silver cadmium indium sulfide (AgCd$_{2}$InS$_{4}$) (No. 31), Ag antisite on the Cd site / ML-DD-RSH-CAM (remark: further charges may be stable) / transition level above valence band (+1/0) 0.27 eV